Machine-learning estimates, not calculations

According to ML-DFT-HSE06, Ta migration by the vacancy mechanism in AlAs (space group F-43m) (zinc-blende, on Al's site, paired with a vacancy of Al, charge -1) has a migration barrier of 2.04 eV.

According to estimated DFT-HSE06, the Mn–vacancy pair moving on the Ga sublattice in GaP (space group F-43m) (zinc-blende, doubly negative) has a migration barrier of 2.26 eV.

At the ML-predicted DFT-HSE06 level, Be migration by the interstitial mechanism in ZnSe (space group F-43m) (zinc-blende, charge +2) shows a migration barrier of 0.64 eV.

According to ML-estimated DFT-HSE06, the P–vacancy pair moving on the O sublattice in Al2O3 (space group R-3c) (corundum, singly negative) has a migration barrier of 5.05 eV.

At the ML-predicted DFT-r2SCAN level, S migration by the vacancy mechanism in ZnTe (space group F-43m) (zinc-blende, on Te's site, paired with a vacancy of Te, charge 0) shows a migration barrier of 1.93 eV.

According to surrogate DFT-r2SCAN, Ge migration by the interstitial mechanism in CdTe (space group F-43m) (zinc-blende, charge -2) has a migration barrier of 0.88 eV.

At the ML-estimated DFT-HSE06 level, the Cr–vacancy pair moving on the C sublattice in SiC (space group F-43m) (3C, singly positive) shows a migration barrier of 6.08 eV.

According to ML-predicted DFT-r2SCAN, Zr migration by the vacancy mechanism in ZnO (space group P63mc) (wurtzite, on Zn's site, paired with a vacancy of Zn, charge 0) has a migration barrier of 1.41 eV.

At the ML-DFT-r2SCAN level, the Ga–vacancy pair moving on the Si sublattice in Si (space group Fd-3m) (diamond-cubic, doubly negative) shows a migration barrier of 1.12 eV.

At the surrogate DFT-r2SCAN level, interstitial Sc diffusion in HfO2 (space group P2_1/c) (monoclinic, triply positive) shows a migration barrier of 2.48 eV.

At the ML-predicted DFT-HSE06 level, interstitial I diffusion in ZrO2 (space group P2_1/c) (monoclinic, triply positive) shows a migration barrier of 2.17 eV.

According to estimated DFT-r2SCAN, the Cr–vacancy pair moving on the N sublattice in TiN (space group Fm-3m) (rock-salt) has a migration barrier of 3.86 eV.

According to ML-estimated DFT-r2SCAN, Cr migration by the interstitial mechanism in MgO (space group Fm-3m) (rock-salt, charge 0) has a migration barrier of 0.61 eV.

According to ML-predicted DFT-r2SCAN, Cl migration by the interstitial mechanism in La2O3 (space group P-3m1) (hexagonal, charge +1) has a migration barrier of 1.21 eV.

According to surrogate DFT-HSE06, interstitial P diffusion in In2O3 (space group Ia-3) (bixbyite, triply positive) has a migration barrier of 1.72 eV.

According to estimated DFT-r2SCAN, interstitial C diffusion in GeO2 (space group P4_2/mnm) (rutile, net charge +4) has a migration barrier of 1.33 eV.